ML estimates for known or invented materials (not first-principles results):

When CrPt6Ag (space group P4/mmm) is calculated with ML-DFT-r2SCAN, the estimated band gap is 0.00 eV. We ran ML-r2SCAN with HSE06's shift on amorphous SiAsTe (atomic ratio Si:As:Te = 22:52:26) (remark: a learned potential made the glass; this method failed a lab check) and found that its estimated Tauc gap is 0.96 eV. When Ag2Te2S5 (space group Ima2) is calculated with ML-r2SCAN+rVV10, the bulk modulus is 30.8 GPa. We ran ML-r2SCAN+rVV10 with HSE06 band edges on WS2(0001) on MgP2(001) (P4_32_12) and found that its valence offset (film less substrate) is -0.27 eV. When MoNiRh2 (space group P6_3/mmc) is calculated with ML-DFT-r2SCAN, the shear modulus is 115 GPa. We ran ML-r2SCAN+rVV10 on Ba2V6ZnSe12 (space group Cc) and found that its mean electron mass is 6.2 electron masses. When the point defect V_Sb in In3AlSb4 (space group P-43m) (under the most favorable growth conditions for the defect) is calculated with ML-r2SCAN+rVV10 with HSE06 band edges (remark: further charges may be stable), the formation energy with Fermi level in mid gap is 2.42 eV. When B11H12AgBrN2 (space group P-1) is calculated with ML-r2SCAN+rVV10, the hole mass is 7.2 m_e. When the 4H-SiC–Zn0.6Ho0.4O1.2 interface is calculated with ML-r2SCAN with hybrid band edges (remark: a learned potential made the glass; this method failed a lab check; 4f levels left out), the electron barrier is -1.12 eV. When TiMo3Si8 (space group P2_1/m) is calculated with ML-r2SCAN, quasi-harmonic to first order, the mean linear thermal expansion at 300 K by r2SCAN is 7.3 10⁻⁶/K. When Cs3TeRuO6 (space group Cmcm) is calculated with ML-r2SCAN, quasi-harmonic to first order, the mean linear thermal expansion at 300 K by r2SCAN is 19.1 10⁻⁶/K. When amorphous BaGeAs (atomic ratio Ba:Ge:As = 63:31:6) is calculated with ML-r2SCAN+rVV10 (remark: a learned potential made the glass), the density is 4.91 g/cm³. We ran ML-r2SCAN+rVV10 with HSE06 band edges on P-3m1 MgBr2(0001) on I-42d AgInTe2(103) and found that its valence offset (film less substrate) is -2.54 eV. When amorphous Cr95Ti5 oxide is calculated with ML-r2SCAN+rVV10 (remark: a learned potential made the glass), the Young's modulus is 42.7 GPa. When amorphous Hf–Al–Te–O (17.7 at.% Hf, 12 at.% Al, 5.7 at.% Te and 64.7 at.% O) is calculated with ML-r2SCAN+rVV10 (remark: a learned potential made the glass), the formation energy is -3.13 eV/atom. When a (301)-oriented surface of LaGa4BiO9 (space group Pnma) (from the bulk band edges) is calculated with ML-DFT-r2SCAN, the ionization potential is 6.79 eV. We ran an ML model of the study of adsorption in HSE06+D4 (starting from r2SCAN's structures) on a (201)-oriented surface of Ni4RuBe4Te (space group P4/nmm) and found that its adsorption energy of N by HSE06+D4 is -0.65 eV. We ran ML-r2SCAN+U on LiTiCo3F13 (space group P3m1) and found that its bulk modulus is 57 GPa. When Fm-3m Co2MnSi(111) on F-43m InAs(111)A is calculated with ML-r2SCAN+rVV10 with HSE06 band edges (remark: this method failed a lab check), the electron barrier is -0.27 eV. When Na(110) on Mg-ended KMgF3(001) (cubic perovskite structure) is calculated with ML-r2SCAN+rVV10 with HSE06 band edges, the electron barrier is 2.29 eV. When amorphous C79Zr14O7 at 2.629 g/cm³ is calculated with ML-r2SCAN+rVV10 (remark: a learned potential made the glass), the formation energy is 0.02 eV/atom. We ran ML-DFT-HSE06 on Sm2BeSiO6 (space group P2_1/c) and found that its electronic permittivity is 3.88. We ran ML-DFT-r2SCAN on a (100)-oriented surface of Y2TaO5 (space group Pnma) and found that its surface energy is 1.17 J/m². When the (101) surface of Zr3As (space group Pnma) is calculated with ML-DFT-r2SCAN, the surface energy is 1.73 J/m². When a (30-1)-oriented surface of Zn2Cd2Te3Se (space group C2) is calculated with ML-r2SCAN+rVV10, the surface energy is 0.43 J/m². We ran ML-r2SCAN with HSE06 band edges on the point defect As_Si in chalcopyrite CdSiP2 (remark: further charges may be stable) and found that its transition level above valence band (+1/0) is 1.53 eV. When Ce(001) bonded to MgAl2O4(001) (spinel type) is calculated with ML-r2SCAN+rVV10 (remark: this method failed a lab check), the work of separation is 0.99 J/m². We ran ML-r2SCAN with HSE06 band edges on F vacancy in Ba3AsF3 (space group P21/m) (remark: further charges may be stable) and found that its transition level above valence band (+1/0) is 1.09 eV. When NaLi3DySbO6 (space group C2) is calculated with ML-DFT-HSE06 (remark: 4f levels left out), the estimated band gap is 5.33 eV. We ran ML-r2SCAN+rVV10 on Ir(111) bonded to LaInO3(001) (orthorhombic perovskite type) (remark: this method failed a lab check) and found that its work of separation is 1.90 J/m². When a (0001)-oriented surface of RbBaTiTaO6 (space group P6_3/mmc) is calculated with an ML model of the study of adsorption in HSE06 (starting from r2SCAN's structures), the adsorption energy of CO by HSE06 is -0.28 eV. We ran ML-r2SCAN+rVV10 on Rh(001) bonded to LaOBr(001) (matlockite type) (remark: this method failed a lab check) and found that its work of separation is 0.74 J/m².